According to ML-r2SCAN shifted to the HSE06 gap, NaSr$_2$AsTi$_4$O$_{12}$ (#111) has an optical absorption edge at 10 μm⁻¹ (direct transitions only) of 3.86 eV.

According to ML-r²SCAN, copper nitride (Cu$_8$N) (#225) has a visible transmittance T$_{vis}$ at a film thickness of 10 nm of 28.7 %.